{"compound": "Cu3Ni4Sn2Sb6Ir", "space_group": "#164", "method": "ML-r2SCAN meta-GGA", "interband ε_2 at 5 eV": 8.1}
{"compound": "CaMgZnAl2", "space_group": "#107", "method": "ML-r2SCAN meta-GGA", "interband ε_2 at 5 eV": 3.5}
{"compound": "ErTiP2", "space_group": "#164", "method": "ML-r2SCAN meta-GGA", "interband ε_2 at 5 eV": 9}
{"compound": "LaSc2MgPd4", "space_group": "R-3m", "method": "ML-r2SCAN meta-GGA", "interband ε_2 at 5 eV": 7.8}